A fitted model's guesses for real and hypothetical materials (not first-principles results).

Q: What does ML-BEEF-vdW, on RPBE's structures give for the orthorhombic PtPd(011) surface (Pnma)?
A: The adsorption energy of OOH by BEEF-vdW is 3.82 eV.

Task: estimate the ML-r2SCAN result for the (110) surface of In4PbBi3 (P4mm).
Answer: adsorption energy of OOH by r2SCAN 3.54 eV

Q: What does an ML model of the study of adsorption in HSE06 (starting from r2SCAN+rVV10's structures) give for the tetragonal Li2Bi2SbH3Rh9(100) surface (P4/mmm)?
A: The adsorption energy of H by HSE06 is -0.82 eV.

Q: What does ML-RPBE give for the monoclinic Mo9Ge(012) surface (P21/c)?
A: The adsorption energy of H by RPBE is -0.74 eV.

Task: estimate the ML-BEEF-vdW, on RPBE's structures result for the trigonal SrCd7O8(0001) surface (P3m1).
Answer: adsorption energy of O by BEEF-vdW 2.99 eV

Task: estimate the ML model of the study of adsorption in HSE06 (starting from r2SCAN+rVV10's structures) result for the orthorhombic Ag2GeTeSe2(100) surface (Cmc21).
Answer: adsorption energy of CO by HSE06 -0.07 eV

Task: estimate the ML model of the study of adsorption in HSE06 (starting from r2SCAN's structures) result for the (0001) surface of Ti2Pb (P63/mmc).
Answer: adsorption energy of H by HSE06 -1.17 eV

Task: estimate the ML-RPBE result for the tetragonal LaCuPd2S4(001) surface (P42/mmc).
Answer: adsorption energy of CO by RPBE -0.59 eV

Task: estimate the ML-RPBE result for the orthorhombic Ca2Ti2Th5N9(001) surface (Immm).
Answer: adsorption energy of H by RPBE -0.47 eV

Q: What does ML-RPBE give for the trigonal FeSi4(0001) surface (P-3m1)?
A: The adsorption energy of OH by RPBE is -0.56 eV.

Q: What does an ML model of the study of adsorption in HSE06 (starting from r2SCAN+rVV10's structures) give for the (100) surface of Ag2CdSnSe2O2 (P21)?
A: The adsorption energy of O by HSE06 is 2.91 eV.

Q: What does an ML model of the study of adsorption in HSE06 (starting from r2SCAN's structures) give for the trigonal SO(10-10) surface (P31)?
A: The adsorption energy of H by HSE06 is 0.09 eV.

Task: estimate the ML-r2SCAN result for the monoclinic Au2InSn(20-1) surface (C2/m).
Answer: adsorption energy of H by r2SCAN 0.20 eV

Task: estimate the ML-r2SCAN result for the orthorhombic Hf2Co3Ga4(010) surface (Fmmm).
Answer: adsorption energy of H by r2SCAN -0.66 eV

Task: estimate the ML model of the study of adsorption in HSE06 (starting from r2SCAN's structures) result for the rhombohedral AlO2H(10-17) surface (R-3m).
Answer: adsorption energy of H by HSE06 1.49 eV

Task: estimate the ML-RPBE result for the trigonal NiIr3Pt(0001) surface (P3m1).
Answer: adsorption energy of N by RPBE 0.50 eV

Task: estimate the ML-r2SCAN result for the triclinic C14H28N12O10(01-1) surface (P-1).
Answer: adsorption energy of NH3 by r2SCAN -0.81 eV

Task: estimate the ML-RPBE result for the hexagonal ErNi4B(0001) surface (P6/mmm).
Answer: adsorption energy of Cl by RPBE -1.91 eV

Task: estimate the ML model of the study of adsorption in HSE06+D4 (starting from r2SCAN's structures) result for the (01-12) surface of SrLaHf2N4 (R-3m).
Answer: adsorption energy of H by HSE06+D4 -0.73 eV

Task: estimate the ML-r2SCAN result for the (100) surface of CuRu4Si3 (P4/mmm).
Answer: adsorption energy of CH3 by r2SCAN 0.41 eV

Task: estimate the ML-BEEF-vdW, on RPBE's structures result for the (001) surface of RbNi4As2P (P4/mmm).
Answer: adsorption energy of H by BEEF-vdW 0.30 eV

Q: What does ML-r2SCAN give for the orthorhombic Hf4MnRu3(001) surface (Pmmm)?
A: The adsorption energy of H by r2SCAN is -1.15 eV.

Q: What does ML-RPBE give for the trigonal Nb5CSe3S5(11-22) surface (P3m1)?
A: The adsorption energy of H by RPBE is -0.53 eV.

Q: What does ML-r2SCAN give for the cubic SrRhSb(201) surface (P213)?
A: The adsorption energy of S by r2SCAN is -2.03 eV.

Task: estimate the ML-RPBE result for the cubic LiFe6(111) surface (Pm-3m).
Answer: adsorption energy of OH by RPBE -0.96 eV

Q: What does ML-r2SCAN give for the trigonal TlZrSr2(10-11) surface (P-3m1)?
A: The adsorption energy of H by r2SCAN is -0.86 eV.

Q: What does ML-RPBE give for the rhombohedral La3Pt4(11-20) surface (R-3)?
A: The adsorption energy of H by RPBE is -0.29 eV.

Task: estimate the ML-r2SCAN result for the monoclinic Cd3HgGeBiTe7(010) surface (Cc).
Answer: adsorption energy of H by r2SCAN 0.08 eV

Q: What does ML-RPBE give for the monoclinic Sn2VO4(20-1) surface (C2/m)?
A: The adsorption energy of OH by RPBE is 0.25 eV.

Q: What does ML-RPBE give for the orthorhombic MnCuGa6(201) surface (Cmmm)?
A: The adsorption energy of H by RPBE is 0.02 eV.

Q: What does ML-r2SCAN give for the monoclinic Ca2NiGePd2(021) surface (Pc)?
A: The adsorption energy of NH3 by r2SCAN is -0.92 eV.

Q: What does ML-r2SCAN give for the orthorhombic LaCrC2(101) surface (Pnma)?
A: The adsorption energy of N by r2SCAN is -1.34 eV.